Surrogate-model predictions

compound; method; work of separation (WoS) [J/m²]
Fm-3m ScB12(110) grown on Fm-3m Yb(100); ML-predicted r²SCAN+rVV10; 3.18
Pnma NiSi(111) grown on P6_3/mmc Co(10-10); ML-predicted r²SCAN+rVV10; 4.19